Estimates for ideal, clean interfaces

1. Pd₇Se₄(010) deposited on FeB(001): ML-estimated r2SCAN+rVV10 work of separation W_sep 2.75 J/m^2
2. TiH₂(112) deposited on Ag₂F(011̄1): ML-estimated r2SCAN+rVV10 work of separation W_sep 2.3 J/m^2
3. Ta₂C(101̄0) deposited on MgTa₂O₆(101): ML-estimated r2SCAN+rVV10 (remark: this method failed a lab check: work of separation) work of separation W_sep 2.29 J/m^2
4. TaN(101̄0) [P6̄m2] deposited on KCl(100): ML-estimated r2SCAN+rVV10 (remark: this method failed a lab check: work of separation) work of separation W_sep 0.3 J/m^2
5. Fm-3m Yb(111) on Fm-3m YH2(111): ML-estimated r2SCAN+rVV10 work of separation W_sep 1.52 J/m^2
6. Pna21 BiInO3(100) on Pm-3m CsPbBr3(110): ML-estimated r2SCAN+rVV10 work of separation W_sep 0.68 J/m^2
7. LaNi₂(100) deposited on SrTe(100): ML-estimated r2SCAN+rVV10 (remark: this method failed a lab check: work of separation) work of separation W_sep 0.94 J/m^2
8. R-3m Bi(0001) on Pm-3m YPt3(111): ML-estimated r2SCAN+rVV10 work of separation W_sep 1.73 J/m^2
9. P63/mmc La(0001) on I41/amd Sn(110): ML-estimated r2SCAN+rVV10 work of separation W_sep 2.35 J/m^2
10. CoAl(110)/LiTaO₃(112̄0) interface: ML-estimated r2SCAN+rVV10 (remark: this method failed a lab check: a work of adhesion's change between two substrates) work of separation W_sep 1.39 J/m^2
11. orthorhombic SrZrO₃(010) deposited on LiF(100): ML-estimated r2SCAN+rVV10 work of separation W_sep 1.09 J/m^2
12. Ir₃Si(101) deposited on BeO(0001)A: ML-estimated r2SCAN+rVV10 (remark: this method failed a lab check: work of separation) work of separation W_sep 2.02 J/m^2
13. Pd₄Se(001) deposited on AgGaS₂(101): ML-estimated r2SCAN+rVV10 (remark: this method failed a lab check: work of separation) work of separation W_sep 1.77 J/m^2
14. Pmmn RuB2(110) on Pa-3 CoS2(100): ML-estimated r2SCAN+rVV10 work of separation W_sep 1.85 J/m^2
15. hexagonal CdS(112̄0) deposited on monoclinic HfO₂(111): ML-estimated r2SCAN+rVV10 work of separation W_sep 0.59 J/m^2
16. ZrSiO₄(100) deposited on hexagonal CdS(101̄0): ML-estimated r2SCAN+rVV10 work of separation W_sep 0.46 J/m^2
17. NiS(112̄0) deposited on ScPt(110): ML-estimated r2SCAN+rVV10 work of separation W_sep 2.12 J/m^2
18. TbZn(100) deposited on Ta₄AlC₃(0001): ML-estimated r2SCAN+rVV10 work of separation W_sep 3.55 J/m^2
19. Pa-3 RuTe2(100) on P42/m PdS(001): ML-estimated r2SCAN+rVV10 work of separation W_sep 0.97 J/m^2
20. NiGe(001) deposited on rhombohedral MoS₂(0001): ML-estimated r2SCAN+rVV10 (remark: this method failed a lab check: work of separation) work of separation W_sep 0.51 J/m^2
21. CuZn(110) on Ta-ended TaB2(0001) (aluminium diboride structure): ML-estimated r2SCAN+rVV10 (remark: this method has passed no lab check, and failed one on pairs that react) work of separation W_sep 3.99 J/m^2
22. Fm-3m KBr(110) on Pn-3m SiC2N4(100): ML-estimated r2SCAN+rVV10 work of separation W_sep 0.67 J/m^2
23. BaCu₂O₂(001) deposited on Zn₃P₂(001): ML-estimated r2SCAN+rVV10 work of separation W_sep 1.28 J/m^2
24. NbTe₂(201̄) deposited on cubic ZrO₂(111): ML-estimated r2SCAN+rVV10 (remark: this method failed a lab check: work of separation) work of separation W_sep 0.43 J/m^2
25. Sc(0001)/YAlO₃(010) interface: ML-estimated r2SCAN+rVV10 (remark: this method failed a lab check: a work of adhesion's change between two substrates) work of separation W_sep 3.56 J/m^2
26. Ir(111) deposited on BaNiO₃(112̄0): ML-estimated r2SCAN+rVV10 (remark: this method failed a lab check: work of separation) work of separation W_sep 1.86 J/m^2
27. Pm-3m BaSnO3(110) on Fm-3m BaTe(100): ML-estimated r2SCAN+rVV10 work of separation W_sep 0.79 J/m^2
28. Fm-3m BaSe(100) on Pnma Ca2Si(100): ML-estimated r2SCAN+rVV10 work of separation W_sep 0.91 J/m^2
29. PtSn(101̄1) deposited on CuGaO₂(011̄2): ML-estimated r2SCAN+rVV10 (remark: this method failed a lab check: work of separation) work of separation W_sep 1.17 J/m^2
30. CuTe(001) deposited on MgSiAs₂(110): ML-estimated r2SCAN+rVV10 (remark: this method failed a lab check: work of separation) work of separation W_sep 0.19 J/m^2
31. Ba₂CaWO₆(110) deposited on ZnIn₂Se₄(100): ML-estimated r2SCAN+rVV10 work of separation W_sep 0.37 J/m^2
32. CuAl₂(110) deposited on Pb(111): ML-estimated r2SCAN+rVV10 work of separation W_sep 1.37 J/m^2